Task: estimate the ML-r2SCAN+rVV10 result for Sc(0001) bonded to TaN-ended TaN(0001) (ε-TaN type) (remark: this method failed a lab check).
Answer: work of separation 5.15 J/m²

Q: What does ML-r2SCAN+rVV10 give for Pb(111) bonded to fluorite-structured SrF₂(111) (remark: this method failed a lab check)?
A: The work of separation is 0.29 J/m².

Q: What does ML-r2SCAN+rVV10 give for Ca(111) bonded to B-ended aluminium diboride-structured VB₂(0001) (remark: this method failed a lab check)?
A: The work of separation is 3.34 J/m².

Task: estimate the ML-r2SCAN+rVV10 result for CoAl(110) bonded to La-ended X1 oxyorthosilicate-structured La₂SiO₅(010) (remark: this method failed a lab check).
Answer: work of separation 1.03 J/m²

Task: estimate the ML-r2SCAN+rVV10 result for Au(001) bonded to wurtzite-structured AlN(11−20) (remark: this method failed a lab check).
Answer: work of separation 1.54 J/m²

Task: estimate the ML-r2SCAN+rVV10 result for Sr(001) bonded to TiO2-ended cubic perovskite-structured SrTiO₃(001) (remark: this method failed a lab check).
Answer: work of separation 2.02 J/m²

Task: estimate the ML-r2SCAN+rVV10 result for CuAu(101) on TiSi2(001) (C54 structure) (remark: this method failed a lab check).
Answer: work of separation 2.77 J/m²

Task: estimate the ML-r2SCAN+rVV10 result for Hf(0001) on C-ended MoC(0001) (tungsten carbide structure) (remark: this method failed a lab check).
Answer: work of separation 6.59 J/m²